Approximate values: calculated results with some random noise added.

If you need the (2+/0) level relative to the valence band maximum for F on O's site next to interstitial H in monoclinic ZrO2 (P21/c), approximate r2SCAN gives 2.56 eV.
The approximate r2SCAN prediction for the (1+/0) level relative to the valence band maximum of the La-Sr pair (La(Hf)–Sr(Hf)) in HZO (Pc, No. 7, long-range-ordered alloy) (remark: the host may rearrange around La_Hf–Sr_Hf(+1)) is 0.46 eV.
For the (2+/1+) level relative to the valence band maximum for the N-P pair (N(O)–P(Si)) in hafnium silicate (I41/amd, No. 141), the approximate PBE0 value is about 1.7 eV.
Approximate PBE0 (0/1-) level relative to the valence band maximum for Nb on Hf's site next to Si on Hf's site in monoclinic HfO2 (P21/c): 4.98 eV.
If you need the (2+/0) level relative to the valence band maximum for the vacancy-vacancy pair (V(Te)–V(Te)) in cadmium telluride, approximate HSE06 gives 1.5 eV.
With approximate PBE0, the (1+/0) level relative to the valence band maximum for the Cu-S pair (Cu(Zn)–S(O)) in zinc oxide (remark: Cu_Zn–S_O can rearrange into a lower defect) is 1.00 eV.
Approximate PBE0 | the Al-O pair (Al(B)–O(N)) in h-boron nitride | (0/1-) level relative to the valence band maximum | 4.0 eV
Within approximate r2SCAN, the (0/2-) level relative to the valence band maximum for the Al-Y pair (Al(Zr)–Y(Zr)) in HZO (Pc, No. 7, long-range-ordered alloy) comes to about 0.57 eV.
Based on approximate r2SCAN, the (0/1-) level relative to the valence band maximum for the Be-Si pair (Be(C)–Si(C)) in diamond (carbon) is estimated at 3.45 eV.
Applied to the Si-W pair (Si(Hf)–W(Hf)) in monoclinic hafnium oxide, approximate PBE0 gives the (0/1-) level relative to the valence band maximum as about 4.8 eV.
Note that the approximate PBE0 (1+/0) level relative to the valence band maximum for the Al-H pair (Al(Si)–H(i)) in sinoite (disilicon dinitride oxide) is about 0.0 eV.
For the (0/1-) level relative to the valence band maximum for the Mg-F pair (Mg(Ga)–F(i)) in gallium nitride (remark: Mg_Ga–F_i can rearrange into a lower defect), the approximate r2SCAN value is about 0.96 eV.
The approximate HSE06 value of the (2+/1+) level relative to the valence band maximum for a substitutional O atom in carbon (Fd-3m, No. 227) is 0.4 eV.
Here the (2+/1-) level relative to the valence band maximum for the Li-N pair (Li(Zn)–N(O)) in zinc oxide (remark: the host may rearrange around Li_Zn–N_O(+2)) is given by approximate r2SCAN as -0.12 eV.
Our approximate HSE06 estimate of the (0/2-) level relative to the valence band maximum for the F-H pair (F(O)–H(i)) in sinoite (disilicon dinitride oxide) (remark: the host may rearrange around F_O–H_i(0)) is about 5.24 eV.
As for C substituting for N in aluminum nitride (remark: C_N(+4) may not be converged), the (4+/1+) level relative to the valence band maximum with approximate PBE0 comes out at about 1.0 eV.
Next is Mg on Al's site next to a vacancy of O in α-Al2O3 (R-3c) (remark: at or just beyond a band edge in HSE06), where approximate HSE06 puts the (1-/3-) level relative to the valence band maximum at 8.18 eV.
